Estimates for ideal, clean interfaces

rhombohedral CaSnO<sub>3</sub>(01-12) on orthorhombic InVO<sub>4</sub>(011)
functional: estimated r2SCAN+rVV10
work of separation (WoS): 1.31 J/m^2

R-3m Ba3As2O8(01-12) on Pnma LaRhO3(001)
functional: estimated r2SCAN+rVV10
work of separation (WoS): 1.4 J/m^2